Estimated by a model fitted to DFT

Crystal; Theory; Remark; W_sep [J/m2]
P6/mmm MgB2(10-11) on P6/mmm LaGa2(10-12); ML-predicted r2SCAN+rVV10; -; 1.79
tetragonal Pt2Si(112) grown on cubic TmAu(110); ML-predicted r2SCAN+rVV10; -; 3.29
P-43m Cu3VS4(110) on Immm Na2PtO2(001); ML-predicted r2SCAN+rVV10; -; 0.95
Pnma Co2Si(001) on R-3 ZnSnF6(01-12); ML-predicted r2SCAN+rVV10; this method failed a lab check: work of separation; 0.68
face-centered cubic Pt(111) grown on monoclinic SrGa4O7(100); ML-predicted r2SCAN+rVV10; this method failed a lab check: work of separation; 2.09
cubic YbHg(110) grown on tetragonal Co2B(211); ML-predicted r2SCAN+rVV10; -; 2.75
monoclinic NbAs2(20-1) grown on inverse perovskite Ti3AlN(100); ML-predicted r2SCAN+rVV10; -; 2.74
I41/amd Sn(101) on Pm-3m SrTl(110); ML-predicted r2SCAN+rVV10; -; 1.31
P42/mnm FeF2(001) on P42/mnm SnO2(100); ML-predicted r2SCAN+rVV10; -; 1.18
tetragonal Ta5Ge3(110) grown on cubic LuRh2(110); ML-predicted r2SCAN+rVV10; -; 4.94
skutterudite CoSb3(110) grown on cubic PbSe(110); ML-predicted r2SCAN+rVV10; -; 0.97
trigonal Li2CeP2(0001) grown on rhombohedral Ca2PI(0001); ML-predicted r2SCAN+rVV10; -; 0.2
Re(0001) on Si-ended La2SiO5(010) (X1 oxyorthosilicate structure); ML-predicted r2SCAN+rVV10; this method failed a lab check: a work of adhesion's change between two substrates; 1.08
hexagonal NbN(10-10) grown on monoclinic HfO2(11-1); ML-predicted r2SCAN+rVV10; this method failed a lab check: work of separation; 1.3
cubic ZrRh3(111) grown on monoclinic MoO2(10-1); ML-predicted r2SCAN+rVV10; -; 2.88
γ-Ni(100) grown on hexagonal BaAgSb(0001); ML-predicted r2SCAN+rVV10; this method failed a lab check: work of separation; 0.88
L12 NbRh3(100) grown on hexagonal ZrNi3(0001); ML-predicted r2SCAN+rVV10; -; 4.59
hexagonal K3Sb(10-10) grown on orthorhombic LaYO3(110); ML-predicted r2SCAN+rVV10; -; 0.75
orthorhombic Ca2Ge(001) grown on monoclinic Y2SiO5(11-1); ML-predicted r2SCAN+rVV10; -; 1.18
tetragonal Si3Ge(110) [diamond structure (100)] grown on orthorhombic CaTiO3(010); ML-predicted r2SCAN+rVV10; -; 1.72
hexagonal NbAu2(10-10) grown on TaN(10-11) (P-6m2); ML-predicted r2SCAN+rVV10; -; 4.65
tetragonal KInTe2(110) grown on cubic BaSnO3(100); ML-predicted r2SCAN+rVV10; -; 0.91
PdSi(111)–W(110) interface; ML-predicted r2SCAN+rVV10; this method has passed no lab check, and failed one on pairs that react; 4.24
C2/m BiS2(10-1) on Pnma LaAsTe(101); ML-predicted r2SCAN+rVV10; -; 1.41
chalcopyrite AgAlTe2(110) grown on cubic C(111); ML-predicted r2SCAN+rVV10; -; 2.08
PtSi(011)–Ta(110) interface; ML-predicted r2SCAN+rVV10; this method has passed no lab check, and failed one on pairs that react; 3.8
tetragonal CrO2(100) grown on hexagonal Mg(10-10); ML-predicted r2SCAN+rVV10; -; 2.9
tetragonal BaNb4O6(001) grown on orthorhombic FeB(110); ML-predicted r2SCAN+rVV10; -; 1.6
hexagonal MnAs(10-10) grown on antifluorite Na2O(111); ML-predicted r2SCAN+rVV10; this method failed a lab check: work of separation; 0.46
D03-ordered Fe3Al(100) grown on chalcopyrite MgGeAs2(110); ML-predicted r2SCAN+rVV10; this method failed a lab check: work of separation; 2.28
P63/mcm Y5Ge3(0001) on P63/mmc Ti3AlC2(0001); ML-predicted r2SCAN+rVV10; -; 3.23
cubic HfW2(111) grown on hexagonal LaZn5(0001); ML-predicted r2SCAN+rVV10; -; 4.48